Rough figures, taken from calculations and perturbed at random.

The short answer is that the approximate r2SCAN+rVV10 with HSE06 band edges conduction offset (film less substrate) for Ia-3d Y3Al5O12(100) on Pm-3m K3OI(100) is about 1.1 eV.
According to approximate hybrid DFT (HSE06), the metastable transition level below conduction band (-1/-2) for a boron dopant on a germanium site next to the fluorine interstitial in zinc-blende SiGe (F-43m, cubic, compositionally ordered alloy) (remark: B_Ge–F_i can rearrange into a lower defect) equals about 0.21 eV.
Going by approximate hybrid DFT (HSE06), the binding energy (positive if they attract) (between neutral defects) for a carbon dopant on a silicon site next to a silicon vacancy in α-quartz silicon dioxide (P3₂21, trigonal) (remark: C_Si–v_Si(0) may not be converged; C_Si–v_Si can rearrange into a lower defect) should be 0.03 eV.
The predicted segregation energy (from the interior of Si0.75Ge0.25) for an interstitial lithium impurity at the film-substrate interface of Si₀.₇₅Ge₀.₂₅ on Si(110) (1.19·10¹⁴ at./cm²) (remark: the alloy is an ordered stand-in), using approximate hybrid DFT (HSE06), is about 0.03 eV.
[approximate hybrid DFT (HSE06)] The binding energy (positive if they attract) (Hf_Al(+1) + Li_Al(0) → Hf_Al–Li_Al(+1)) for a hafnium dopant on an aluminum site next to a lithium dopant on an aluminum site in wurtzite aluminium nitride is 0.5 eV.
Applied to a silicon dopant on an indium site next to a phosphorus vacancy in zinc-blende indium(III) phosphide (F-43m, cubic), approximate hybrid DFT (HSE06) gives the binding energy (positive if they attract) (Fermi level at the conduction band's bottom) as 0.1 eV.
Result for a gallium–nitrogen divacancy in wurtzite gallium(III) nitride (remark: a lower state of v_Ga–v_N(+2) may be missing), approximate hybrid DFT (HSE06) level, transition level above valence band (+2/+1): 0.9 eV.
The table lists the approximate r2SCAN+rVV10 with HSE06 band edges electron barrier for orthorhombic Cr₃C₂(001) on a cubic AlSb(100) substrate (remark: this method failed a lab check: a barrier's change between two metals on one substrate) as about 1.03 eV.
